## Sr3Ca5TlTe12Mo3Pb5 [P2/m, monoclinic]
ML-r2SCAN+rVV10 results
elastic shear modulus: 25 GPa

## Mo4P3Se2 [R3m, rhombohedral]
ML-r2SCAN+D4 results
elastic shear modulus: 60 GPa